orthorhombic Ti2Pd8P (titanium palladium phosphide) (space group Immm), (013) surface | ML-r2SCAN | work function φ: 4.68 eV